Formula & Space group & Method & Static relative permittivity \\
\hline
Y$_2$TiTeO$_8$ & I-4, no. 82 & ML-DFT (r2SCAN) & 16.2 \\
LiPaBr$_6$ (lithium protactinium bromide) & C2, no. 5 & ML-DFT (r2SCAN) & 7.6 \\
yttrium difluoride & P4$_2$/mnm, no. 136 & ML-r2SCAN+U and HSE06 & 7.7 \\
Si$_4$Sn$_3$Mo$_8$As$_{24}$O$_{14}$ & P-4, no. 81 & ML-DFT (r2SCAN) & 13.8 \\
Fr$_3$Ti$_2$Br$_9$ (francium titanium bromide) & Cmc2$_1$, no. 36 & ML-r2SCAN+U+rVV10 and HSE06 & 6.9 \\
Be2Si2AsP3 & C2 & ML-DFT (r2SCAN) & 10.1 \\
Sr$_2$CaPd$_3$O$_6$ (strontium calcium palladium oxide) & Fmmm, no. 69 & ML-DFT (r2SCAN) & 14.9 \\
AuP$_5$ (gold phosphide) & P2$_1$/m, no. 11 & ML-DFT (r2SCAN) & 14.7 \\
ordered CuIn$_{0.5}$Ga$_{0.5}$S$_2$ & Pca2$_1$, no. 29 & ML-DFT (r2SCAN) & 10.5 \\
Fr$_2$Pu$_2$HfCr$_3$O$_{15}$ & C2/m, no. 12 & ML-r2SCAN+U and PBEsol+U & 12.1 \\
Ca$_7$Ge$_4$B$_2$O$_{20}$ & P-1, no. 2 & ML-hybrid DFT (HSE06) & 10.6 \\
Li2S2 & P42/mnm & ML-DFT (r2SCAN) & 6.6 \\
K4Pt2OBr10 & I4/mmm & ML-r2SCAN and r2SCAN+rVV10 & 7.0 \\
ordered Ba$_{0.5}$Ca$_{0.5}$Al$_2$O$_4$ & R3, no. 146 & ML-DFT (r2SCAN) & 10.2 \\
CaCuMgF$_6$ (calcium copper magnesium fluoride) & P-31c, no. 163 & ML-r2SCAN and HSE06 & 6.18 \\
Fr3Ag2F9 & P-3m1 & ML-DFT (r2SCAN) & 7.4 \\
BiCuTeO6 & P-31c & ML-r2SCAN and HSE06 & 26.5 \\
ordered SnTa$_{0.5}$Nb$_{0.5}$P$_3$O$_{12}$ & R3, no. 146 & ML-DFT (r2SCAN) & 8.5 \\
BaGaAlSiAs$_4$ & I-4, no. 82 & ML-r2SCANh & 14.9 \\
La$_2$O$_2$(WO$_4$) & C2/c, no. 15 & ML-hybrid DFT (HSE06) & 18.3 \\
BaHo$_2$BeO$_5$ (barium holmium beryllium oxide) & R3, no. 146 & ML-DFT (r2SCAN) & 20.3 \\
tin hexaselenohypodiphosphate & P2$_1$/c, no. 14 & ML-r2SCAN and r2SCAN+rVV10 & 40.2 \\
Zr$_6$SN$_6$O$_2$ & Pnna, no. 52 & ML-r2SCANh & 32.3 \\
BaGdInW$_2$O$_{10}$ & R3m, no. 160 & ML-r2SCAN+U and HSE06 & 24.1 \\
Bi$_4$W$_2$TeO$_{15}$ & C2/c, no. 15 & ML-r2SCAN+U & 42.9 \\
BaAg$_2$GeSe$_3$S & P1, no. 1 & ML-r2SCAN and r2SCAN+rVV10 & 12.2 \\
Ga$_2$SiTe$_5$ & Cmc2$_1$, no. 36 & ML-r2SCAN and r2SCAN+rVV10 & 12.8 \\
BaCa$_2$P$_2$O$_8$ & R-3, no. 148 & ML-DFT (r2SCAN) & 12.7 \\
Ra$_2$CdO$_3$ (radium cadmium oxide) & C2/c, no. 15 & ML-DFT (r2SCAN) & 21.1 \\
Ag$_2$HgS$_2$ (silver mercury sulfide) & P2$_1$/c, no. 14 & ML-r2SCAN+rVV10 and PBEsol+U & 17.5 \\
copper dibromide & C2/m, no. 12 & ML-r2SCAN+rVV10 and HSE06 & 7.1 \\
Ba$_3$Co$_2$WO$_9$ (barium cobalt tungsten oxide) & P6$_3$/mmc, no. 194 & ML-r2SCAN+U and PBEsol+U & 22.1 \\